Approximate values from a learned model for materials that may not exist (not simulated directly):

When the nickel(100)–1L hafnium disulfide interface is calculated with ML-r²SCAN+rVV10, the unrelaxed work of adhesion is 1.76 J/m².